Machine-learning estimates, not calculations

antifluorite Ir$_{2}$P (100)/hexagonal Ru (0001) interface; ML-predicted r²SCAN+rVV10; work of separation W$_{sep}$: 5.46 J/m2
trigonal CaMg$_{2}$N$_{2}$ (0001)/cubic PbS (100) interface; ML-predicted r²SCAN+rVV10; work of separation W$_{sep}$: 0.79 J/m2
Aem2 Ta3S2(010) on Cmcm ScGe(010); ML-predicted r²SCAN+rVV10; work of separation W$_{sep}$: 1.05 J/m2
orthorhombic Cu$_{2}$SnTe$_{3}$ (010)/cubic perovskite RbCaF$_{3}$ (110) interface; ML-predicted r²SCAN+rVV10 (remark: this method failed a lab check: work of separation); work of separation W$_{sep}$: 0.52 J/m2
B32 LiGa (100)/tetragonal CdSnAs$_{2}$ (100) interface; ML-predicted r²SCAN+rVV10 (remark: this method failed a lab check: work of separation); work of separation W$_{sep}$: 1.38 J/m2
full-Heusler Co$_{2}$FeAl (110)/body-centered cubic Nb (100) interface; ML-predicted r²SCAN+rVV10; work of separation W$_{sep}$: 4.06 J/m2
hexagonal NbAu$_{2}$ (10$\bar{1}$0)/rhombohedral Bi (0001) interface; ML-predicted r²SCAN+rVV10; work of separation W$_{sep}$: 1.98 J/m2
ScAlN2 (010) [wurtzite (10-10)] with a PrCuS2 (001) overlayer; ML-predicted r²SCAN+rVV10; work of separation W$_{sep}$: 1.4 J/m2
P63/mmc ZrNi3(0001) on Pnma MoGe2(100); ML-predicted r²SCAN+rVV10; work of separation W$_{sep}$: 3.51 J/m2
3C-Ag (110)/L-Mg$_{2}$NF (100) interface; ML-predicted r²SCAN+rVV10 (remark: this method failed a lab check: work of separation); work of separation W$_{sep}$: 1.01 J/m2
face-centered cubic Pd (100)/orthorhombic ScGe (111) interface; ML-predicted r²SCAN+rVV10; work of separation W$_{sep}$: 3.86 J/m2
cubic ZrRh$_{3}$ (100)/P-AuBr (001) interface; ML-predicted r²SCAN+rVV10 (remark: this method failed a lab check: work of separation); work of separation W$_{sep}$: 1.36 J/m2
B32 LiGa (111)/trigonal NiTe$_{2}$ (0001) interface; ML-predicted r²SCAN+rVV10; work of separation W$_{sep}$: 0.89 J/m2
cubic HfRu (111)/cubic ZrO$_{2}$ (111) interface; ML-predicted r²SCAN+rVV10 (remark: this method failed a lab check: work of separation); work of separation W$_{sep}$: 2.12 J/m2
cubic ZrC (100)/orthorhombic CaTi$_{2}$O$_{4}$ (021) interface; ML-predicted r²SCAN+rVV10; work of separation W$_{sep}$: 2.52 J/m2
LiCoO2 (0001) with a Ni3Si (111) overlayer; ML-predicted r²SCAN+rVV10 (remark: this method failed a lab check: work of separation); work of separation W$_{sep}$: 0.95 J/m2